Output of a DFT surrogate for real and hypothetical materials.

compound; theory; remark; energy of formation ΔE_f [eV per atom]
melt-quenched amorphous germanium-arsenic-tellurium-selenium (31 at.% Ge, 35 at.% As, 24 at.% Te and 10 at.% Se); ML-r²SCAN+rVV10; a learned potential made the glass; 0.05
melt-quenched amorphous nickel-silicon-hydrogen (37 at.% Ni, 29 at.% Si and 34 at.% H, mass density 1.849 g cm⁻³); ML-r²SCAN+rVV10; a learned potential made the glass; -0.06
amorphous La57Al34Nb9; ML-r2SCAN; a learned potential made the glass; -0.11
amorphous Zr39Ni33Al28 oxynitride with 30% N; ML-r²SCAN+rVV10; a learned potential made the glass; -2.45
melt-quenched amorphous Mg26.6Hf20.1O26.7N26.7; ML-r²SCAN+rVV10; a learned potential made the glass; -2.28
amorphous Al54Hf34Ta12 oxide; ML-r²SCAN+rVV10; a learned potential made the glass; -3.37
amorphous P53Hf47 oxide; ML-r²SCAN+rVV10; a learned potential made the glass; -3.02
melt-quenched amorphous SnO2-TeO2 (molar ratio 65:35); ML-r²SCAN+rVV10; a learned potential made the glass; -1.54
melt-quenched amorphous gallium-germanium-tellurium-selenium (5 at.% Ga, 21 at.% Ge, 38 at.% Te and 36 at.% Se); ML-r²SCAN+rVV10; a learned potential made the glass; -0.11
melt-quenched amorphous tin-tellurium-sulfur (15 at.% Sn, 66 at.% Te and 19 at.% S); ML-r²SCAN+rVV10; a learned potential made the glass; -0.01
melt-quenched amorphous Si21.1Y12.2Al2.5O64.2; ML-r²SCAN+rVV10; a learned potential made the glass; -3.29
amorphous niobium-zirconium (59 at.% Nb and 41 at.% Zr); ML-r2SCAN; a learned potential made the glass; 0.16